These calculated values have been blurred a little, so none is exact

1. gallium nitride (GaN), pair made of substitutional Sc on the Ga site and substitutional O on the N site: approximate HSE06 binding energy (positive if they attract) (O_N(+1) + Sc_Ga(0) → O_N–Sc_Ga(+1)) 0.5 eV
2. monoclinic HfO2 (space group P21/c), Zr on Hf's site next to interstitial Cu: approximate HSE06 binding energy (positive if they attract) (between neutral defects) 0.24 eV
3. rhombohedral LaAlO3, pair made of the La vacancy and substitutional Si on the Al site: approximate HSE06 (remark: at or just beyond a band edge in HSE06) transition level above valence band (-2/-4) 5.3 eV
4. β-Ga2O3 (space group C2/m), F on O's site next to a vacancy of O: approximate HSE06 binding energy (positive if they attract) (between neutral defects) 0.27 eV